Nb2PtS5 in C2/m; ML-r²SCAN; estimated band gap: 0.00 eV
amorphous In65Si29Sn6 oxide; ML-r2SCAN+rVV10 (remark: a learned potential made the glass); Young's modulus: 95 GPa